Calculated results with some random noise added

hexagonal La2O3 (space group P-3m1), N on the O sublattice in the first coordination shell of a single Si atom replacing La by approximate HSE06 -> E(0/-2) − E_VBM 4.45 eV
4H-SiC, S_C substitution next to substitutional Si on the C sublattice by approximate HSE06 -> +1/0 ionization level above the VBM 2.81 eV
rutile SnO2 (space group P42/mnm), F on O's site next to a vacancy of Sn by approximate HSE06 (remark: F_O–v_Sn(+2) can rearrange into a lower defect; the host may rearrange around F_O–v_Sn(+2); a lower state of F_O–v_Sn(+2) may be missing; the host may rearrange around F_O–v_Sn(+1); F_O–v_Sn can rearrange into a lower defect) -> energy of the +2/+1 transition above the valence band top 1.07 eV
theta-Al2O3, single N atom replacing O in the first coordination shell of one Hf atom in place of a host Al atom by approximate HSE06 -> position of the -1/-2 level above the VBM 6.7 eV
C (space group Fd-3m), nearest-neighbor pair of interstitial hydrogen and substitutional aluminum on the carbon sublattice by approximate HSE06 -> location of ε(-1/-2) above the valence band edge 4.46 eV
zircon-type ZrSiO4, fluorine at an oxygen site next to a zirconium vacancy by approximate HSE06 (remark: the host may rearrange around F_O–v_Zr(+1)) -> E(+1/-1) − E_VBM 1.61 eV
zinc-blende AlAs (space group F-43m), missing As atom by approximate HSE06 -> transition level for +3/+1 relative to the VBM 0.41 eV
cubic BN, first-neighbour pair formed by the Si-on-B substitution and a vacancy on the N sublattice by approximate HSE06 -> E(0/-1) − E_VBM 4.31 eV
monoclinic HfO2, Zr in place of one Hf atom next to a F_i interstitial by approximate HSE06 (remark: Zr_Hf–F_i(+1) can rearrange into a lower defect; the host may rearrange around Zr_Hf–F_i(0); Zr_Hf–F_i can rearrange into a lower defect) -> +1/0 charge-state transition energy above the VBM 0.08 eV
InGaZnO4 (space group P2/m), N_O substitution, an ordered alloy by approximate HSE06 -> 0/-1 ionization level above the VBM 1.9 eV
cubic Sc2O3 (space group Ia-3), Zr substituting for Sc as a nearest neighbour of F at a site normally held by O by approximate HSE06 -> (+2/+1) level measured from the valence band maximum 4.42 eV
2H-WSe2 (space group P63/mmc), oxygen substituting for selenium paired with interstitial hydrogen by approximate HSE06 -> E(+1/0) − E_VBM 1.45 eV
monoclinic ZrO2 (space group P21/c), Sc on the Zr sublattice with Ge on the Zr sublattice as its nearest neighbour by approximate HSE06 -> transition level above valence band (-1/-3) 3.5 eV
β-Si3N4, nearest-neighbour pair of the N monovacancy and the Al-on-Si substitution by approximate HSE06 -> transition level above valence band (0/-1) 3.88 eV
anatase TiO2, N on O's site next to Y on Ti's site by approximate HSE06 (remark: N_O–Y_Ti(+4) has rearranged away from the named sites; N_O–Y_Ti(+4) may not be converged; the host may rearrange around N_O–Y_Ti(+4)) -> location of ε(+4/+1) above the valence band edge 1.86 eV
β-Ga2O3, nearest-neighbour pair of Li at a site normally held by Ga and substitutional Ti on the Ga site by approximate HSE06 -> ε(+2/+1) − E_V 0.73 eV